Estimated by a model fitted to DFT

According to surrogate r2SCAN+rVV10, tetrairon nitride (111) [Pm-3m] grown on HgCdTe2(100) [P-4m2] [zincblende (110)] (remark: this method failed a lab check: work of separation) has a work of separation W_sep of 1.95 J m-2.

At the surrogate r2SCAN+rVV10 level, Fm-3m MnO(100) on F-43m InAs(110) shows a work of separation W_sep of 0.56 J m-2.

At the surrogate r2SCAN+rVV10 level, Fm-3m GeTe(100) on Cmcm InI(010) shows a work of separation W_sep of 0.34 J m-2.

At the surrogate r2SCAN+rVV10 level, Cmcm CaSO4(100) on Fm-3m Li2S(111) shows a work of separation W_sep of 0.38 J m-2.

According to surrogate r2SCAN+rVV10, iridium(110) [Fm-3m] grown on indium arsenide (110) [F-43m] (remark: this method failed a lab check: work of separation) has a work of separation W_sep of 2.77 J m-2.

At the surrogate r2SCAN+rVV10 level, Pm-3m Ca3BiN(100) on Fm-3m CdO(100) shows a work of separation W_sep of 1.27 J m-2.

According to surrogate r2SCAN+rVV10, titanium monoboride (101) [Pnma] grown on niobium(110) [Im-3m] has a work of separation W_sep of 5.26 J m-2.

At the surrogate r2SCAN+rVV10 level, thorium mononitride (100) [Fm-3m] grown on YCu5(10-10) [P6/mmm] shows a work of separation W_sep of 2.19 J m-2.

According to surrogate r2SCAN+rVV10, Ti5Se4(110) [I4/m] grown on Mo3Al2C(100) [P4_132] has a work of separation W_sep of 2.27 J m-2.

At the surrogate r2SCAN+rVV10 level, Cu3VS4(100) [P-43m] grown on cesium hexachloroplumbate(IV) (100) [Fm-3m] shows a work of separation W_sep of 0.49 J m-2.

At the surrogate r2SCAN+rVV10 level, I4/mmm SrGa4(101) on Pm-3m RuAl(110) shows a work of separation W_sep of 3.18 J m-2.

At the surrogate r2SCAN+rVV10 level, Pm-3m YMg(110) on P-62m NaO(10-10) (remark: this method failed a lab check: work of separation) shows a work of separation W_sep of 4.43 J m-2.